Estimates for ideal, clean interfaces

Within surrogate r2SCAN+rVV10, Cmce Ga(001) on R-3 ZnGeO3(0001) (remark: this method failed a lab check: work of separation) is found to have a work of interfacial separation of 0.83 J/m^2. the Ta2Ni (110) [I4/mcm]/RuAl (110) [Pm-3m] interface was studied in surrogate r2SCAN+rVV10, where its work of interfacial separation equals 4.98 J/m^2. Within surrogate r2SCAN+rVV10, the Cu (100) [Fm-3m]/BiVO4 (11-1) [C2/c] interface (remark: this method failed a lab check: work of separation) is found to have a work of interfacial separation of 0.99 J/m^2. Within surrogate r2SCAN+rVV10, the Ru (10-10) [P63/mmc]/BiOF (001) [P4/nmm] interface (remark: this method failed a lab check: work of separation) is found to have a work of interfacial separation of 0.95 J/m^2. the IrO2 (110) [P42/mnm]/TiRu (110) [Pm-3m] interface was studied in surrogate r2SCAN+rVV10, where its work of interfacial separation equals 5.07 J/m^2. the Au (100) [Fm-3m]/Co2Si (101) [Pnma] interface was studied in surrogate r2SCAN+rVV10, where its work of interfacial separation equals 3.08 J/m^2. Within surrogate r2SCAN+rVV10, the SrSn (001) [Cmcm]/Ag (111) [Fm-3m] interface is found to have a work of interfacial separation of 1.29 J/m^2. Within surrogate r2SCAN+rVV10, the W (110) [Pm-3n]/PtTe2 (0001) [P-3m1] interface is found to have a work of interfacial separation of 2.24 J/m^2. the YB4 (100) [P4/mbm]/Nb2GaC (0001) [P63/mmc] interface was studied in surrogate r2SCAN+rVV10, where its work of interfacial separation equals 3.21 J/m^2. Within surrogate r2SCAN+rVV10, P4/mmm MnAl(001) on Pm-3m VRh3(100) is found to have a work of interfacial separation of 4.96 J/m^2. Within surrogate r2SCAN+rVV10, the Hf (0001) [P63/mmc]/HfW2 (100) [Fd-3m] interface is found to have a work of interfacial separation of 4.67 J/m^2. Within surrogate r2SCAN+rVV10, the Zr2InN (0001) [P63/mmc]/ZnAs (010) [Pbca] interface (remark: this method failed a lab check: work of separation) is found to have a work of interfacial separation of 2.92 J/m^2. the RbPrSe2 (0001) [R-3m]/Bi2Te2Se (0001) [R-3m] interface was studied in surrogate r2SCAN+rVV10, where its work of interfacial separation equals 0.33 J/m^2. Fm-3m Pt(100) on Pm-3m K3OI(100) was studied in surrogate r2SCAN+rVV10 (remark: this method failed a lab check: work of separation), where its work of interfacial separation equals 1.63 J/m^2. the AgScO2 (01-12) [R-3m]/MnTe (10-10) [P63/mmc] interface was studied in surrogate r2SCAN+rVV10, where its work of interfacial separation equals 0.7 J/m^2. Cd(0001) on B-ended YB2(0001) (aluminium diboride structure) was studied in surrogate r2SCAN+rVV10 (remark: this method has passed no lab check, and failed one on pairs that react), where its work of separation (WoS) equals 2.15 J/m^2. the Tb (0001) [P63/mmc]/WB (001) [I41/amd] interface was studied in surrogate r2SCAN+rVV10, where its work of interfacial separation equals 3.84 J/m^2. Within surrogate r2SCAN+rVV10, the V8N (100) [P42/mnm]/TaO2 (100) [P42/mnm] interface is found to have a work of interfacial separation of 3.23 J/m^2. the Mg (0001) [P63/mmc]/Y4C5 (010) [Pbam] interface was studied in surrogate r2SCAN+rVV10, where its work of interfacial separation equals 1.7 J/m^2. the InP (111)B [F-43m]/KYS2 (0001) [R-3m] interface was studied in surrogate r2SCAN+rVV10, where its work of interfacial separation equals 0.59 J/m^2. the Co2Si (101) [Pnma]/La2O2Se (0001) [P-3m1] interface was studied in surrogate r2SCAN+rVV10 (remark: this method failed a lab check: work of separation), where its work of interfacial separation equals 1.67 J/m^2. the CoGe2 (110) [Cmce]/Cr3Si (111) [Pm-3n] interface was studied in surrogate r2SCAN+rVV10, where its work of interfacial separation equals 4.68 J/m^2. P63/mmc InGaO3(0001) on P-3m1 Ba3MgNb2O9(0001) was studied in surrogate r2SCAN+rVV10, where its work of interfacial separation equals 1.11 J/m^2. Cmcm ScGe2(010) on Fd-3m Ti2C(100) was studied in surrogate r2SCAN+rVV10, where its work of interfacial separation equals 2.83 J/m^2. Within surrogate r2SCAN+rVV10, the PaIr3 (111) [Pm-3m]/Cu (111) [Fm-3m] interface is found to have a work of interfacial separation of 3.62 J/m^2. Within surrogate r2SCAN+rVV10, P63/mmc BaAgP(10-10) on F-43m AlSb(100) is found to have a work of interfacial separation of 1.34 J/m^2. Within surrogate r2SCAN+rVV10, the CoB (001) [Pnma]/TaAs (101) [I41md] interface is found to have a work of interfacial separation of 3.51 J/m^2. the SiTe2 (01-11) [P-3m1]/Ba3SnO (110) [Pm-3m] interface was studied in surrogate r2SCAN+rVV10, where its work of interfacial separation equals 1.33 J/m^2. Within surrogate r2SCAN+rVV10, the MgSiAs2 (101) [I-42d]/ZnGa2Te4 (001) [I-4] interface is found to have a work of interfacial separation of 1.06 J/m^2. the TmNiSb (110) [F-43m]/LaYO3 (001) [Pnma] interface was studied in surrogate r2SCAN+rVV10, where its work of interfacial separation equals 2.01 J/m^2. Within surrogate r2SCAN+rVV10, the Ir2Si (001) [Pnma]/NbRu (101) [P4/mmm] interface is found to have a work of interfacial separation of 4.68 J/m^2. the interface between Ag (001) and Ta-terminated Ta2N (0001) (ε-Fe2N structure) was studied in surrogate r2SCAN+rVV10 (remark: this method has passed no lab check, and failed one on pairs that react), where its work of separation (WoS) equals 3.32 J/m^2.